Estimates for ideal, clean interfaces

Compound	Method	Remark	Interface separation energy [J m⁻²]
CaNb<sub>2</sub>O<sub>4</sub>(100) (Pbcm) covered by TiB(001) (Pnma)	estimated r²SCAN+rVV10	this method failed a lab check: work of separation	2.72
WSe<sub>2</sub>(0001) (P6<sub>3</sub>/mmc) covered by ThSe<sub>2</sub>(001) (Pnma)	estimated r²SCAN+rVV10	-	0.37
Pm-3m YAg(100) on Fd-3m HfW2(110)	estimated r²SCAN+rVV10	-	3.66
Nb(110) (Im-3m) covered by Ho(0001) (P6<sub>3</sub>/mmc)	estimated r²SCAN+rVV10	-	3.27
Fm-3m NdTe(100) on Fm-3m NaH(100)	estimated r²SCAN+rVV10	this method failed a lab check: work of separation	0.39
CaSe(100) (Fm-3m) covered by Zr<sub>2</sub>InN(0001) (P6<sub>3</sub>/mmc)	estimated r²SCAN+rVV10	this method failed a lab check: work of separation	1.14
SrMnO<sub>3</sub>(110) (Pm-3m) covered by TbHg(110) (Pm-3m)	estimated r²SCAN+rVV10	this method failed a lab check: work of separation	2.97
ScPtSb(100) (F-43m) covered by SrZrO<sub>3</sub>(100) (Pm-3m)	estimated r²SCAN+rVV10	-	1.31